* amorphous Ta84Ti16 oxide: ML-r2SCAN+rVV10 (remark: a learned potential made the glass) dens. 7.07 g/cm³
* amorphous Al55Zn45 oxide: ML-r2SCAN+rVV10 (remark: a learned potential made the glass) dens. 4.02 g/cm³